# Predictions of a model fitted to DFT for materials that may not exist

[an ML model of a dielectric-dependent hybrid + SOC] BiSc₀.₅In₀.₅O₃/Ca₀.₅Pb₀.₅Hf₀.₇₅Ti₀.₂₅O₃ heterojunction grown on KTaO₃(001) (remark: this method failed a lab check): hole barrier from the first layer into the second = -0.24 eV
[ML-DFT-r2SCAN] CoPd₃Al₆ (space group P3m1): estimated band gap = 0.00 eV
[ML-DFT-r2SCAN] (110)-oriented Ta₅Si₄ surface (space group P4₁2₁2): adsorption energy of H2O by r2SCAN = -0.97 eV
[ML-DFT-HSE06] Sr₂CuGe (space group R3m): estimated band gap = 0.00 eV
[ML-r2SCAN+rVV10, without spin-orbit coupling, over all directions] K₁₂La₃Np₃Bi₂S₁₈ (space group R3): electron effective mass = 1.86 electron masses
[ML-r2SCAN with HSE06 band edges] LiAlB₄C₄ (space group Cmce), nitrogen dopant on a carbon site (N_C) (remark: further charges may be stable): transition level above valence band (+1/0) = 1.77 eV
[ML-DFT-r2SCAN] RhBi4 (space group Fddd): estimated band gap = 0.00 eV
[ML-r2SCAN+rVV10] Zr₄In₂C₃Ag₂ (space group P3̄m1): bulk modulus = 122 GPa
[ML-r2SCAN+rVV10] ZnIn₄P₄Se (space group R3m), T/K = 300: isotopically pure lattice thermal conductivity = 12.2 W/(m K)
[ML-r2SCAN with HSE06's shift] SiMgON glass (33.5 at.% Si, 1.8 at.% Mg, 57 at.% O and 7.8 at.% N) (remark: a learned potential made the glass; this method failed a lab check): estimated Tauc gap = 6.31 eV
[ML-DFT-r2SCAN] La₃Sc₃Al₂ZnHgSe₁₄ (space group P1̄) (remark: without LO-TO splitting): highest zone-center phonon = 384 cm⁻¹
[ML-DFT-HSE06] BeHfAs2 (space group I-42d), As vacancy (remark: further charges may be stable): transition level above valence band (+1/0) = 0.98 eV
[ML-r2SCAN+rVV10] Ga4SbSe3 (space group I4/mmm): formation energy = -0.32 eV per atom
[ML-r2SCAN+rVV10] 1L GaTe/Ga(010) interface: unrelaxed work of separation = 0.41 J/m²
[ML-r2SCAN+rVV10 with HSE06 band edges] cubic ScPt(110) on orthorhombic GdScO₃(100) (remark: this method failed a lab check; 4f levels left out): electron barrier = 2.24 eV
[ML-DFT-r2SCAN] CsNaMoO₄·2H₂O (space group P2₁2₁2₁): mean lattice thermal conductivity with one isotope of each element at 300 K by the Boltzmann equation in r2SCAN = 0.73 W/(m K)